Learned estimates of DFT results

1. cubic TiIr3(111)/tetragonal Ba2HfS4(001) stack: ML-r2SCAN+rVV10 (remark: this method failed a lab check) separation work 1.52 J/m2
2. rhombohedral CaTiO3 in R-3c: ML-r2SCAN meta-GGA mh 2.06 m_0
3. a-Ga30Ge7As31Te32: ML-r2SCAN+D3 (remark: a learned potential made the glass) estimated bandgap energy with band tails omitted 1.35 eV
4. orthorhombic SrHo2S4 in Pmmn: ML-r2SCAN meta-GGA (remark: without LO-TO splitting) highest optical phonon frequency at Γ 328 cm^-1
5. YIr on diamond(001): ML-r2SCAN with HSE06 band edges (remark: this method failed a lab check) Schottky barrier to the conduction band 4.46 eV
6. amorphous 79.8SiO2·16.6SrO·3.6Ta2O5: ML-r2SCAN meta-GGA (remark: a learned potential made the glass) formation energy per atom (ΔEf) -2.99 eV/atom
7. (H3O)HSeO4 in P212121: ML-r2SCAN+rVV10 mh 13.0 m_0
8. tetragonal Ti2FeNiRh2Al2 in P-4m2: ML-r2SCAN meta-GGA intraband plasma frequency 3.56 eV
9. amorphous 70.8HfO2·25MgO·4.2La2O3: ML-r2SCAN+rVV10 (remark: a learned potential made the glass) density 8.13 g/cc
10. trigonal MgScNH2 in P3m1, (10-11) slab: ML-r2SCAN meta-GGA valence band maximum below the vacuum level 4.24 eV
11. film of Ho2O3 on InAs: ML-r2SCAN with hybrid band edges (remark: a learned potential made the glass; this method failed a lab check; 4f levels left out) conduction band offset Ec(Ho2O3) − Ec(InAs) 3.00 eV
12. SrHfO3/BiScO3 on BaSn0.5Ge0.5O3(001): an ML model of a dielectric-dependent hybrid + spin-orbit coupling (remark: this method failed a lab check) valence band offset Ev(SrHfO3) − Ev(BiScO3) -1.30 eV